Estimated by a model fitted to DFT

| formula | method | remark | interfacial work of separation [J/m^2] |
|---|---|---|---|
| hexagonal Zr(10-11) on a hexagonal Co(0001) substrate | ML-predicted r2SCAN+rVV10 | - | 4.34 |
| Al(001) bonded to B2O3(01−11) | ML-predicted r2SCAN+rVV10 | this method failed a lab check: a work of adhesion's change between two substrates | 0.21 |
| Pnma Ir2Si(010) on I41/a BaMoO4(001) | ML-predicted r2SCAN+rVV10 | this method failed a lab check: work of separation | 0.79 |
| CrB-type TaB(111) on a monoclinic Al2O3(100) substrate | ML-predicted r2SCAN+rVV10 | this method failed a lab check: work of separation | 1.2 |
| fcc Ni(100) on a trigonal SrMg2Bi2(10-11) substrate | ML-predicted r2SCAN+rVV10 | this method failed a lab check: work of separation | 1.79 |
| rhombohedral Bi4Se3(0001) on a fcc Th(111) substrate | ML-predicted r2SCAN+rVV10 | - | 2.08 |
| I4/mmm Pt2Si(112) on P63/mmc LaSeF(10-12) | ML-predicted r2SCAN+rVV10 | this method failed a lab check: work of separation | 1.24 |
| P63/mmc Sr(10-11) on Pnma NiSi(011) | ML-predicted r2SCAN+rVV10 | - | 2.32 |
| tetragonal BaTiO3(210) on a hexagonal BaAgP(0001) substrate | ML-predicted r2SCAN+rVV10 | - | 1.05 |
| rhombohedral Ni3Se2(01-12) on a monoclinic Ga2O3(100) substrate | ML-predicted r2SCAN+rVV10 | this method failed a lab check: work of separation | 0.32 |
| cubic PdCu3(110) on a cubic Xe(110) substrate | ML-predicted r2SCAN+rVV10 | this method failed a lab check: work of separation | 0.31 |
| fcc Cu(100) on a tetragonal Cu2ZnGeS4(001) substrate | ML-predicted r2SCAN+rVV10 | this method failed a lab check: work of separation | 1.25 |